Estimated by a model fitted to DFT

| formula | symmetry | case | functional | result |
|---|---|---|---|---|
| molybdenite (MoS₂) | P6₃/mmc | fluorine–chlorine defect pair (Fᵢ–Clᵢ) | ML-HSE | binding energy of the complex (Fermi level in the middle of the gap, positive if bound) 0.87 eV |
| baddeleyite-type HfO₂ | - | iron–vacancy defect pair (Feᵢ–V_O) | ML-HSE | binding energy of the complex (V_O′ + Feᵢ× -> (V_O–Feᵢ)′, positive if bound) 1.28 eV |
| sapphire (Al₂O₃) | - | lithium–silicon defect pair (Liᵢ–Si_Al) | surrogate HSE | binding energy of the complex (neutral defects, positive if bound) 3.1 eV |
| 4H-SiC | - | sulfur–oxygen defect pair (S_Si–O_C) | ML-estimated HSE | binding energy of the complex (O_C× + S_Si• -> (O_C–S_Si)•, positive if bound) 2.44 eV |
| AlN | - | hydrogen–carbon defect pair (Hᵢ–C_Al) | surrogate HSE | binding energy of the complex (Fermi level at the valence band maximum, positive if bound) 0.89 eV |
| bixbyite Y₂O₃ | - | lithium–sodium defect pair (Liᵢ–Na_Y) | estimated HSE | binding energy of the complex (Na_Y′ + Liᵢ• -> (Na_Y–Liᵢ)×, positive if bound) 0.69 eV |
| GaN | - | nitrogen–calcium defect pair (N_Ga–Ca_Ga) | ML-predicted HSE | binding energy of the complex (Fermi level at the valence band maximum, positive if bound) 1.42 eV |
| tetragonal SrTiO₃ | I4/mcm | vacancy–manganese defect pair (V_Ti–Mn_Ti) | ML-predicted HSE | binding energy of the complex (Mn_Ti• + V_Ti× -> (Mn_Ti–V_Ti)•, positive if bound) 0.22 eV |
| rutile SnO₂ | - | manganese–copper defect pair (Mnᵢ–Cu_Sn) | ML-predicted HSE | binding energy of the complex (Fermi level in the middle of the gap, positive if bound) 4.05 eV |
| c-In₂O₃ | - | tantalum–carbon defect pair (Ta_In–C_In) | estimated HSE | binding energy of the complex (neutral defects, positive if bound) 0.45 eV |
| alpha-quartz SiO₂ | P3₂21 | complex formed by vanadium in an interstitial position and phosphorus on the silicon site | ML-predicted HSE | binding energy of the complex (P_Si• + vanadiumᵢ× -> (P_Si–vanadiumᵢ)•, positive if bound) 1.28 eV |
| zinc-blende GaP | F-43m | interstitial Li next to interstitial Mn | surrogate HSE | binding energy of the complex (Liᵢ• + Mnᵢ•• -> (Liᵢ–Mnᵢ)•••, positive if bound) -0.56 eV |
| GaAs | - | vacancy–phosphorus defect pair (V_As–P_Ga) | ML-estimated HSE | binding energy of the complex (P_Ga•• + V_As′ -> (P_Ga–V_As)•, positive if bound) 1.36 eV |
| α-quartz GeO2 | P3121 | Hf on Ge's site next to Sb on Ge's site | estimated HSE | binding energy of the complex (Fermi level at the host's own trapped hole's level, positive if bound) -0.08 eV |
| m-ZrO₂ | - | phosphorus–boron defect pair (P_O–B_Zr) | ML-estimated HSE | binding energy of the complex (Fermi level at the host's own trapped hole's level, positive if bound) 2.74 eV |
| zinc-blende InP | F-43m | Be on In's site next to Ca on In's site | ML-predicted HSE | binding energy of the complex (Be_In′ + Ca_In′ + 2 h⁺ -> (Be_In–Ca_In)×, positive if bound) 0.31 eV |
| ZnO | - | carbon–silicon defect pair (Cᵢ–Si_Zn) | estimated HSE | binding energy of the complex (neutral defects, positive if bound) 0.37 eV |
| Si | - | beryllium–phosphorus defect pair (Beᵢ–P_Si) | ML-predicted HSE | binding energy of the complex (P_Si• + Beᵢ× -> (P_Si–Beᵢ)•, positive if bound) 0.28 eV |
| monoclinic Ga₂O₃ | - | chlorine–yttrium defect pair (Clᵢ–Y_Ga) | ML-estimated HSE | binding energy of the complex (Y_Ga× + Clᵢ• -> (Y_Ga–Clᵢ)•, positive if bound) 0.28 eV |
| HfZrO₄ | Pc | vacancy–tungsten defect pair (V_Zr–W_Zr), ordered alloy structure | estimated HSE | binding energy of the complex (neutral defects, positive if bound) 4.26 eV |
| C | Fd-3m | P on C's site next to Sc on C's site | ML-predicted HSE | binding energy of the complex (neutral defects, positive if bound) 3.1 eV |
| MgO | - | chlorine–carbon defect pair (Cl_O–C_O) | surrogate HSE | binding energy of the complex (neutral defects, positive if bound) 3.76 eV |
| Ge | - | oxygen–nitrogen defect pair (Oᵢ–Nᵢ) | ML-estimated HSE | binding energy of the complex (Fermi level at the valence band maximum, positive if bound) 1.35 eV |
| 2H-WS₂ | - | titanium–cadmium defect pair (Ti_W–Cd_W) | ML-estimated HSE | binding energy of the complex (Cd_W× + Ti_W× -> (Cd_W–Ti_W)×, positive if bound) 0.54 eV |